Estimated by a model fitted to DFT

Formula; Theory; W_sep [J/m2]
Im-3m V(100) on P4/nmm TaMoN(001); ML-estimated r2SCAN+rVV10; 4.67
P63mc CdS(10-10) on I4/mmm Sr4P2O(110); ML-estimated r2SCAN+rVV10; 0.87